# Machine-learning estimates

Crystal	Functional	Remark	Result
β-(Al$_{0.75}$In$_{0.25}$)$_2$O$_3$/β-(Al$_{0.75}$Ga$_{0.25}$)$_2$O$_3$ interface, strained to β-Ga$_2$O$_3$ (010)	an ML model of a dielectric-dependent hybrid + SOC	this method failed a lab check	valence-band edge of β-Al$_{1.5}$In$_{0.5}$O$_3$ above that of β-Al$_{1.5}$Ga$_{0.5}$O$_3$ -0.1 eV
β-Al$_{0.5}$In$_{0.5}$GaO$_3$/β-Al$_{1.5}$In$_{0.25}$Ga$_{0.25}$O$_3$ interface, strained to β-Ga$_2$O$_3$ (010)	an ML model of a dielectric-dependent hybrid + SOC	this method failed a lab check	valence-band edge of β-Al$_{0.5}$In$_{0.5}$GaO$_3$ above that of β-Al$_{1.5}$In$_{0.25}$Ga$_{0.25}$O$_3$ 0.4 eV
LaInO$_3$/SrGeO$_3$ interface, strained to YScO$_3$ (001)	an ML model of a dielectric-dependent hybrid + SOC	this method failed a lab check	valence-band edge of LaInO$_3$ above that of SrGeO$_3$ 0.1 eV
Y$_{0.5}$Bi$_{0.5}$Al$_{0.5}$Lu$_{0.5}$O$_3$/NaSbO$_3$ interface, strained to SrTiO$_3$ (001)	an ML model of a dielectric-dependent hybrid + SOC	this method failed a lab check	valence-band edge of Y$_{0.5}$Bi$_{0.5}$Al$_{0.5}$Lu$_{0.5}$O$_3$ above that of NaSbO$_3$ 1.9 eV
Ca$_{0.5}$Pb$_{0.5}$ZrO$_3$/BaSn$_{0.5}$Ge$_{0.5}$O$_3$ interface, strained to BaSnO$_3$ (001)	an ML model of a dielectric-dependent hybrid + SOC	this method failed a lab check	valence-band edge of Ca$_{0.5}$Pb$_{0.5}$ZrO$_3$ above that of BaSn$_{0.5}$Ge$_{0.5}$O$_3$ 1.0 eV
LaLuO$_3$/K$_{0.5}$Na$_{0.5}$NbO$_3$ interface, strained to Ba$_{0.5}$Sr$_{0.5}$Zr$_{0.75}$Sn$_{0.25}$O$_3$ (001)	an ML model of a dielectric-dependent hybrid + SOC	this method failed a lab check	valence-band edge of LaLuO$_3$ above that of K$_{0.5}$Na$_{0.5}$NbO$_3$ 0.0 eV
SrTiO$_3$/NaTaO$_3$ interface, strained to GdScO$_3$ (001)	an ML model of a dielectric-dependent hybrid + SOC	this method failed a lab check	valence-band edge of SrTiO$_3$ above that of NaTaO$_3$ 0.5 eV
KNb$_{0.25}$Sb$_{0.75}$O$_3$/Ba$_{0.5}$Pb$_{0.5}$Hf$_{0.75}$Ti$_{0.25}$O$_3$ interface, strained to K$_{0.5}$Na$_{0.5}$Ta$_{0.25}$Nb$_{0.75}$O$_3$ (001)	an ML model of a dielectric-dependent hybrid + SOC	this method failed a lab check	valence-band edge of KNb$_{0.25}$Sb$_{0.75}$O$_3$ above that of Ba$_{0.5}$Pb$_{0.5}$Hf$_{0.75}$Ti$_{0.25}$O$_3$ -1.4 eV
KNbO$_3$/AgNbO$_3$ interface, strained to Ba$_{0.5}$Pb$_{0.5}$Zr$_{0.5}$Ge$_{0.5}$O$_3$ (001)	an ML model of a dielectric-dependent hybrid + SOC	this method failed a lab check	valence-band edge of KNbO$_3$ above that of AgNbO$_3$ -0.5 eV
NaSbO$_3$/YScO$_3$ interface, strained to SrHf$_{0.25}$Ti$_{0.75}$O$_3$ (001)	an ML model of a dielectric-dependent hybrid + SOC	this method failed a lab check	valence-band edge of NaSbO$_3$ above that of YScO$_3$ -0.8 eV
Ba0.5Pb0.5Zr0.5Ti0.5O3/SrZr0.5Ge0.5O3 on CaZrO3(001)	an ML model of a dielectric-dependent hybrid + SOC	this method failed a lab check	valence-band edge of Ba$_{0.5}$Pb$_{0.5}$Zr$_{0.5}$Ti$_{0.5}$O$_3$ above that of SrZr$_{0.5}$Ge$_{0.5}$O$_3$ 1.0 eV
β-(Al$_{0.375}$Ga$_{0.625}$)$_2$O$_3$/β-Al$_{0.75}$In$_{0.25}$GaO$_3$ interface, strained to β-Al$_{0.5}$Ga$_{1.5}$O$_3$ (010)	an ML model of a dielectric-dependent hybrid + SOC	this method failed a lab check	valence-band edge of β-Al$_{0.75}$Ga$_{1.25}$O$_3$ above that of β-Al$_{0.75}$In$_{0.25}$GaO$_3$ 0.0 eV
LaInO$_3$/BiAlO$_3$ interface, strained to AgTa$_{0.75}$Nb$_{0.25}$O$_3$ (001)	an ML model of a dielectric-dependent hybrid + SOC	this method failed a lab check	valence-band edge of LaInO$_3$ above that of BiAlO$_3$ -0.4 eV
BaTiO3/Ba0.5Ca0.5Sn0.25Ge0.75O3 on Sr0.5Ca0.5HfO3(001)	an ML model of a dielectric-dependent hybrid + SOC	this method failed a lab check	valence-band edge of BaTiO$_3$ above that of Ba$_{0.5}$Ca$_{0.5}$Sn$_{0.25}$Ge$_{0.75}$O$_3$ 0.4 eV
SrHf$_{0.5}$Sn$_{0.5}$O$_3$/LaScO$_3$ interface, strained to Ba$_{0.5}$Ca$_{0.5}$HfO$_3$ (001)	an ML model of a dielectric-dependent hybrid + SOC	this method failed a lab check	valence-band edge of SrHf$_{0.5}$Sn$_{0.5}$O$_3$ above that of LaScO$_3$ -0.7 eV
β-Al$_{1.25}$In$_{0.5}$Ga$_{0.25}$O$_3$/β-Al$_{0.75}$In$_{0.5}$Ga$_{0.75}$O$_3$ interface, strained to β-Al$_{0.75}$Ga$_{1.25}$O$_3$ ($\bar{2}$01)	an ML model of a dielectric-dependent hybrid + SOC	this method failed a lab check	valence-band edge of β-Al$_{1.25}$In$_{0.5}$Ga$_{0.25}$O$_3$ above that of β-Al$_{0.75}$In$_{0.5}$Ga$_{0.75}$O$_3$ -0.2 eV
LaScO$_3$/CaZr$_{0.75}$Ti$_{0.25}$O$_3$ interface, strained to Sr$_{0.5}$Pb$_{0.5}$Hf$_{0.5}$Ti$_{0.5}$O$_3$ (001)	an ML model of a dielectric-dependent hybrid + SOC	this method failed a lab check	valence-band edge of LaScO$_3$ above that of CaZr$_{0.75}$Ti$_{0.25}$O$_3$ 0.4 eV
KNbO3/Sr0.5Pb0.5HfO3 on BaSnO3(001)	an ML model of a dielectric-dependent hybrid + SOC	this method failed a lab check	valence-band edge of KNbO$_3$ above that of Sr$_{0.5}$Pb$_{0.5}$HfO$_3$ -0.5 eV
β-In0.25Ga1.75O3/β-AlIn0.5Ga0.5O3 on β-Al1.25Ga0.75O3(010)	an ML model of a dielectric-dependent hybrid + SOC	this method failed a lab check	valence-band edge of β-In$_{0.25}$Ga$_{1.75}$O$_3$ above that of β-AlIn$_{0.5}$Ga$_{0.5}$O$_3$ 0.0 eV
PbSnO3/BaTiO3 on PbTiO3(001)	an ML model of a dielectric-dependent hybrid + SOC	this method failed a lab check	valence-band edge of PbSnO$_3$ above that of BaTiO$_3$ 0.2 eV
K$_{0.5}$Na$_{0.5}$TaO$_3$/LaAl$_{0.25}$Sc$_{0.75}$O$_3$ interface, strained to SrSnO$_3$ (001)	an ML model of a dielectric-dependent hybrid + SOC	this method failed a lab check	valence-band edge of K$_{0.5}$Na$_{0.5}$TaO$_3$ above that of LaAl$_{0.25}$Sc$_{0.75}$O$_3$ 0.0 eV
CaZr$_{0.25}$Sn$_{0.75}$O$_3$/Ba$_{0.5}$Pb$_{0.5}$Sn$_{0.25}$Ti$_{0.75}$O$_3$ interface, strained to Ba$_{0.5}$Pb$_{0.5}$HfO$_3$ (001)	an ML model of a dielectric-dependent hybrid + SOC	this method failed a lab check	valence-band edge of CaZr$_{0.25}$Sn$_{0.75}$O$_3$ above that of Ba$_{0.5}$Pb$_{0.5}$Sn$_{0.25}$Ti$_{0.75}$O$_3$ -1.1 eV
β-(Al$_{0.625}$Ga$_{0.375}$)$_2$O$_3$/β-Ga$_2$O$_3$ interface, strained to β-Al$_{1.5}$In$_{0.5}$O$_3$ (001)	an ML model of a dielectric-dependent hybrid + SOC	this method failed a lab check	valence-band edge of β-Al$_{1.25}$Ga$_{0.75}$O$_3$ above that of β-Ga$_2$O$_3$ -0.2 eV
NaTaO$_3$/LaGaO$_3$ interface, strained to CaHf$_{0.25}$Ti$_{0.75}$O$_3$ (001)	an ML model of a dielectric-dependent hybrid + SOC	this method failed a lab check	valence-band edge of NaTaO$_3$ above that of LaGaO$_3$ -0.3 eV